# Properties predicted by machine learning for known or invented materials (not calculations)

Q: What does ML-DFT-r2SCAN give for monoclinic Sr3ZnPN7 in P21 (remark: without LO-TO splitting)?
A: The highest optical phonon frequency at Γ is 1161 cm⁻¹.

Task: estimate the ML-DFT-r2SCAN result for orthorhombic Ca5Zr3F22 in P21212 (remark: without LO-TO splitting).
Answer: highest optical phonon frequency at Γ 584 cm⁻¹

Task: estimate the ML-r²SCAN+rVV10 result for orthorhombic CuGe6N2H4SBr in Ima2 (remark: without LO-TO splitting).
Answer: highest optical phonon frequency at Γ 2750 cm⁻¹

Q: What does ML-r²SCAN+rVV10 give for tetragonal KAuO in I4/mmm (remark: without LO-TO splitting)?
A: The highest optical phonon frequency at Γ is 544 cm⁻¹.

Task: estimate the ML-r²SCAN+rVV10 result for trigonal InGaSeO in P-3m1 (remark: without LO-TO splitting).
Answer: highest optical phonon frequency at Γ 529 cm⁻¹

Task: estimate the ML-r²SCAN+rVV10 result for tetragonal CsTbMgSe2S in P-4m2 (remark: without LO-TO splitting).
Answer: highest optical phonon frequency at Γ 352 cm⁻¹

Task: estimate the ML-DFT-r2SCAN result for rhombohedral Ba5In3WO9 in R-3m (remark: without LO-TO splitting).
Answer: highest optical phonon frequency at Γ 648 cm⁻¹

Task: estimate the ML-DFT-r2SCAN result for monoclinic BiGaS2 in C2/c (remark: without LO-TO splitting).
Answer: highest optical phonon frequency at Γ 351 cm⁻¹